Estimates for ideal, clean interfaces

{"compound": "SrTl (111)/Pd3Sn (111)", "method": "ML-estimated r²SCAN+rVV10", "separation work [J/m2]": 2.23}
{"compound": "ZnAl2S4 (110)/SiO2 (100) (I-42d)", "method": "ML-estimated r²SCAN+rVV10", "separation work [J/m2]": 2.02}